Machine-learning estimates, not calculations

{"formula": "fcc Pb(111) on rhombohedral RbLaS₂(101̄4)", "xc": "estimated r²SCAN+rVV10", "remark": "this method failed a lab check: work of separation", "work of interfacial separation [J/m^2]": 0.46}
{"formula": "tetragonal Pd₄S(100) on bcc W(110)", "xc": "estimated r²SCAN+rVV10", "work of interfacial separation [J/m^2]": 4.99}
{"formula": "L12 Ni₃Si(110) on β-W(100)", "xc": "estimated r²SCAN+rVV10", "work of interfacial separation [J/m^2]": 5.7}
{"formula": "Fd-3m SrPd2(111) on Pm-3m PbTiO3(110)", "xc": "estimated r²SCAN+rVV10", "remark": "this method failed a lab check: work of separation", "work of interfacial separation [J/m^2]": 1.56}
{"formula": "Pnma Ni3B(010) on Fm-3m HgF2(111)", "xc": "estimated r²SCAN+rVV10", "remark": "this method failed a lab check: work of separation", "work of interfacial separation [J/m^2]": 2.26}
{"formula": "tetragonal Nb₅Ge₃(110) on orthorhombic BaPd(111)", "xc": "estimated r²SCAN+rVV10", "work of interfacial separation [J/m^2]": 2.19}
{"formula": "fcc Au(110) on tetragonal SrHCl(001)", "xc": "estimated r²SCAN+rVV10", "remark": "this method failed a lab check: work of separation", "work of interfacial separation [J/m^2]": 0.48}
{"formula": "cubic Fe(111) on tetragonal NbAs(001)", "xc": "estimated r²SCAN+rVV10", "work of interfacial separation [J/m^2]": 4.86}
{"formula": "C2/m Hf2Te(001) on P-6m2 MoP(10-11)", "xc": "estimated r²SCAN+rVV10", "work of interfacial separation [J/m^2]": 2.18}
{"formula": "tetragonal ZrSiSe(001) on tetragonal MnAl(001)", "xc": "estimated r²SCAN+rVV10", "work of interfacial separation [J/m^2]": 1.3}
{"formula": "cubic MnS(100) on tetragonal BiOI(001)", "xc": "estimated r²SCAN+rVV10", "work of interfacial separation [J/m^2]": 0.3}
{"formula": "I-4 Ti3Ge(101) on I4/m Nb5Te4(100)", "xc": "estimated r²SCAN+rVV10", "work of interfacial separation [J/m^2]": 2.05}
{"formula": "orthorhombic CaAg(111) on cubic La(111)", "xc": "estimated r²SCAN+rVV10", "work of interfacial separation [J/m^2]": 1.45}
{"formula": "rhombohedral LiPb(112̄0) on orthorhombic Si₂N₂O(110)", "xc": "estimated r²SCAN+rVV10", "remark": "this method failed a lab check: work of separation", "work of interfacial separation [J/m^2]": 1.68}
{"formula": "rhombohedral Ni₃Se₂(101̄1) on cubic BaZrO₃(100)", "xc": "estimated r²SCAN+rVV10", "remark": "this method failed a lab check: work of separation", "work of interfacial separation [J/m^2]": 0.95}
{"formula": "cubic BaO(100) on thortveitite-type In₂Si₂O₇(110)", "xc": "estimated r²SCAN+rVV10", "work of interfacial separation [J/m^2]": 1.16}
{"formula": "TaN(101̄0) [P6̄2m] on cubic BaF₂(110)", "xc": "estimated r²SCAN+rVV10", "remark": "this method failed a lab check: work of separation", "work of interfacial separation [J/m^2]": 1.38}
{"formula": "cubic BaNbO₃(100) on cubic Sr₃SnO(100)", "xc": "estimated r²SCAN+rVV10", "work of interfacial separation [J/m^2]": 1.3}
{"formula": "L12 NbIr₃(111) on α-BiNbO₄(010)", "xc": "estimated r²SCAN+rVV10", "remark": "this method failed a lab check: work of separation", "work of interfacial separation [J/m^2]": 1.61}
{"formula": "hexagonal Be(0001) on hexagonal TaS₂(0001)", "xc": "estimated r²SCAN+rVV10", "work of interfacial separation [J/m^2]": 0.71}
{"formula": "tetragonal MnGa(001) on fluorite CaF₂(110)", "xc": "estimated r²SCAN+rVV10", "remark": "this method failed a lab check: work of separation", "work of interfacial separation [J/m^2]": 0.73}
{"formula": "cubic Ir₃Ge₇(100) on body-centered tetragonal In(101)", "xc": "estimated r²SCAN+rVV10", "work of interfacial separation [J/m^2]": 1.58}
{"formula": "fluorite-type HgF₂(111) on orthorhombic Ag₂SeO₄(001)", "xc": "estimated r²SCAN+rVV10", "work of interfacial separation [J/m^2]": 0.71}
{"formula": "I4/mmm TiGa3(112) on Pm-3m HoMg(110)", "xc": "estimated r²SCAN+rVV10", "work of interfacial separation [J/m^2]": 2.39}